AgZn$_{2}$GaS$_{4}$ in Pmn2$_{1}$, diffusion of interstitial Ag, ion charge: 1, path: the easiest by ML-r²SCAN on a learned potential's paths => migration barrier 0.19 eV
Cs$_{2}$AuAlSi$_{4}$ in P2$_{1}$ by ML-r2SCAN => shear modulus 26.1 GPa
W in Pm$\bar{3}$n, isolated Al solute atom by ML-r2SCAN => heat of solution from its element 0.01 eV
amorphous Hf36Nb33Si31 oxide by ML-r²SCAN+rVV10 (remark: a learned potential made the glass) => density 5.22 g/cm³